Q: What does ML-r²SCAN+rVV10 give for ordered VSn0.5Ge0.5Sb in Cmmm, #65?
A: The shear modulus μ is 76 GPa.